Estimates, from a fitted model

For each compound: ML-estimated zero-frequency dielectric constant; ML-estimated enthalpy of formation from the elements [eV/atom]
NbNdSr₂O₆ is 30.7, -3.34
YbTaPdO6 is 19.5, -2.48
NbTiGdO₆ is 31.4, -3.34
cubic CaTe₂ (#225) is 12.7, -1.22
EuBe2P2 is 14.4, -0.91
YbIrO3 is 15.5, -2.19
Ba2GdAsO6 is 18.9, -2.96
MoMnS₃ is 15.0, -0.93
CoCa₃O₄ is 13.3, -2.77
tetragonal Ca₂BaGe₂O₇ (#113) is 11.2, -2.78
CrCoO3 is 14.2, -1.82
DyScS3 is 21.0, -2.27
Sr2CuGe2O7 is 8.8, -2.33
GdAlSb₂O₈ is 12.9, -2.50
Sr₅Ta₂.₃Nb₁.₇O₁₅ is 34.2, -3.29
NdFe2HO5 is 22.3, -2.22
Ca₀.₈Ge₃O₉SnSr₀.₂ is 9.3, -2.20
Y2S2CN2 is 11.0, -1.59
Ba₂Ce₀.₀₁₈HoTa₀.₁Nb₀.₉O₆.₀₄ is 39.2, -3.44
CoTlSm₂O₆ is 19.5, -2.44
SBi₂O₆ is 36.7, -1.46
Gd₂NiO₅Sr is 21.7, -3.04
HfMgLa₂O₆ is 24.9, -3.70
TiNbAuO6 is 32.3, -2.21
BaTi(GeO3)3 is 12.3, -2.46
Nb₃Ba₅PO₁₅ is 22.8, -3.19
AlSbAs₂O₉ is 7.2, -1.83
Ca2O3 is 10.0, -2.68
CdY₂SrO₅ is 17.9, -3.16
TbTiNb₀.₆Ta₀.₄O₆ is 26.5, -3.39
NiHf₄Ba₆F₃₀ is 9.4, -3.96
Na₃Sb₀.₉₉Ta₀.₀₁B₀.₀₅₉O₄.₀₈₉ is 9.4, -1.93